# Estimates from a network trained on simulations for possibly hypothetical materials

amorphous Y0.9Hf0.1O1.55 on GaN / ML-r2SCAN with hybrid band edges (remark: a learned potential made the glass; this method failed a lab check) / CBO (Y0.9Hf0.1O1.55 relative to GaN) 1.4 eV
nickelphosphide (trinickel phosphide) / ML-DFT (r2SCAN) / plasma frequency 2.6 eV
ErAu/AlGaN2(000-1) stack / ML-DFT (r2SCAN) / interfacial energy 0.6 J/m²
(211) Nd2YSn2 surface (space group P4/mbm, No. 127) / ML-DFT (r2SCAN) / workfunction 3.4 eV
(20-1) La4RuRh2 surface (space group C2/m, No. 12) / ML-DFT (PBEsol) / workfunction 2.7 eV
monolayer MoSe2 on TiTe2 / ML-r2SCAN+rVV10 / rigid work of separation 0.3 J/m²
ZrN(110) (rock salt type) with a Co(0001) overlayer / ML-r2SCAN+rVV10 (remark: this method failed a lab check) / work of separation 3.4 J/m²
RbLi2Ag2Cl7 (space group P-6m2, No. 187) / ML-r2SCAN+rVV10 / ΔHf -1.4 eV per atom
ZnFe2(SbO4)2(OH)2 (space group P2_1/c, No. 14) / ML-r2SCAN+U / predicted band gap 2.4 eV
(110) iron palladium surface (space group Pm-3m, No. 221) / ML-RPBE / RPBE-calculated oxygen adsorption energy ΔE_O* -0.1 eV
C14H12Br2S3 (space group P2_12_12, No. 18) / ML-hybrid DFT (HSE06) / predicted band gap 3.5 eV
GeO2 (space group P42/mnm), Sb on Ge's site, in the growth that favours it most / ML-r2SCAN with HSE06 band edges (remark: further charges may be stable) / defect formation energy at mid-gap -0.2 eV
a-P19.1Ta7.2Ti2.6O71.1 / ML-DFT (r2SCAN) (remark: a learned potential made the glass) / total dielectric constant (electronic + ionic) 9
Ca6Sc2S9 (space group P3m1, No. 156) / ML-DFT (r2SCAN) / r2SCAN-calculated ε_inf 5.3
tetragonal HgCdTe2(100) [zincblende (110)] on a P-AuBr(001) substrate / ML-r2SCAN+rVV10 (remark: this method failed a lab check) / work of separation 0.2 J/m²
InTi3Se6 (space group P-3m1, No. 164) / ML-hybrid DFT (HSE06) / predicted band gap 0.0 eV